Surrogate-model predictions

Formula & Case & Functional & Migration barrier [eV] \\
\hline
corundum Al2O3 & cobalt interstitial migration, charge state +2 & estimated r²SCAN & 3.19 \\